# Estimates from a network trained on simulations for real and hypothetical materials

With ML-DFT-r2SCAN, we obtain for a-Si$_{0.65}$Mg$_{0.26}$Y$_{0.09}$O$_{0.166}$N$_{1.019}$ (remark: a learned potential made the glass) an ε$_s$ of 10.7.

Calculations on amorphous 51.5Nb$_2$O$_5$·46.2TiO$_2$·2.3Ta$_2$O$_5$ with ML-DFT-r2SCAN (remark: a learned potential made the glass) yield an ε$_s$ of 26.3.